{"compound": "triclinic K₂MgV₂O₈·2H₂O", "space_group": "P1̄", "method": "ML-r²SCAN", "total (electronic + ionic) dielectric constant": 7}
{"compound": "K2SnBr4", "space_group": "P42/nmc", "method": "ML-r2SCAN and r2SCAN+rVV10", "total (electronic + ionic) dielectric constant": 19}
{"compound": "monoclinic Li₃GeS₂", "space_group": "P2/m", "method": "ML-r²SCAN", "total (electronic + ionic) dielectric constant": 14}
{"compound": "triclinic Ga₃Ge₆N₁₁", "space_group": "P1", "method": "ML-r²SCAN", "total (electronic + ionic) dielectric constant": 10}
{"compound": "monoclinic N₄H₅AgO₆", "space_group": "P2₁", "method": "ML-r2SCAN and r2SCAN+rVV10", "total (electronic + ionic) dielectric constant": 5.7}
{"compound": "orthorhombic LaBaNaSiO₅", "space_group": "Ima2", "method": "ML-r²SCAN", "total (electronic + ionic) dielectric constant": 15}
{"compound": "triclinic TiFeLu₂O₆", "space_group": "P1", "method": "ML-r2SCAN+U and HSE06", "total (electronic + ionic) dielectric constant": 20}
{"compound": "monoclinic CoRaF₆", "space_group": "C2/m", "method": "ML-r2SCAN+U and HSE06", "total (electronic + ionic) dielectric constant": 7}